At the ML-r2SCAN shifted to the HSE06 gap level, BaHo2CdO5 (P6_3/m, hexagonal) shows a refractive index at long wavelengths of 1.99. According to ML-r2SCAN shifted to the HSE06 gap, Ca4AlAs7O24 (Pna21) has a refractive index at long wavelengths of 1.72. According to ML-r2SCAN+U shifted to the HSE06 gap, Sr3In4O12 (R-3, rhombohedral) has a refractive index at long wavelengths of 1.89. At the ML-r2SCAN shifted to the HSE06 gap with spin–orbit coupling level, K3ScBi2Te6 (C2/m, monoclinic) shows a refractive index at long wavelengths of 3.29.